These calculated values have been blurred a little, so none is exact.

For a beryllium–carbon defect pair (Be_Al–C_As) in B3 AlAs (remark: Be_Al–C_As(0) may not be converged), the approximate HSE06 binding energy (energy cost of separating the pair) for EF at the VBM is about -0.09 eV.
According to approximate HSE06, the dopant energy on the In sublattice deep inside InP, relative to the primary interface site for interfacial Ge occupying Ga or In lattice sites in the In0.5Ga0.5As/InP(001) heterostructure (1.43×10¹⁴ per cm²) equals 0.3 eV.
The energy on the substitutional site in the interior of Si relative to the main interface site for the Si0.75Ge0.25/Si(110) interface containing Br interstitials (1.19×10¹⁴ per cm²) (remark: another sort of site lies lower; the alloy is an ordered stand-in), according to approximate r2SCAN, is -0.15 eV.
Q: What is the approximate r2SCAN with HSE06 band edges Schottky barrier Φp for YH2 in contact with GaAs(001) (remark: this method failed its lab check)? A: about 1.33 eV.
The approximate HSE06 functional places the binding energy (energy cost of separating the pair) for neutral pair from neutral constituents for a vacancy–hydrogen defect pair (V_Sc–H_i) in cubic Sc2O3 (Ia-3) at 5.02 eV.
The short answer is that the approximate r2SCAN interfacial segregation energy relative to bulk In0.25Ga0.75N for O_N at the In0.25Ga0.75N/GaN(0001) interface (2.85×10¹⁴ per cm²) is -0.01 eV.
Turning to Ta with Bi in solid solution (700 K), the approximate r2SCAN lowest site segregation energy ΔE_seg amounts to about -0.46 eV.
The approximate HSE06 data give the Em along [0 0 1] for Cl migration by the interstitial mechanism in HfSiO4 (I41/amd, zircon-type, charge +1) (remark: The lowest form's or the saddle's largest moves, in the smaller cell and then in HSE06, add up to over 0.8 Å, so HSE06's value is less sure) as about 0.22 eV.
[approximate HSE06] The binding energy (energy cost of separating the pair) for neutral pair from neutral constituents for Ga on Ge's site next to Sb on Ge's site in diamond-cubic Ge (Fd-3m) is 1.53 eV.
For the interfacial segregation energy relative to bulk Si0.75Ge0.25 for bismuth occupying Ge or Si lattice sites at the interface of Si0.75Ge0.25 on (001)-oriented silicon (1.69×10¹⁴ per cm²) (remark: the alloy is an ordered stand-in), the approximate HSE06 value is about 0.01 eV.
We consider Y on Zr's site next to a vacancy of O in HfZrO4 (Pc, an ordered alloy), for which the approximate HSE06 transition level (-3/-1) below Ec is about 0.4 eV.
